Properties predicted by machine learning for possibly hypothetical materials (not simulated directly).

ML-HSE06 + spin-orbit coupling run on GaAs/GaP0.25As0.75 (substrate: MgS0.5Se0.5(001)) (remark: this method failed a lab check) finished: hole barrier from the first layer into the second layer = 0.06 eV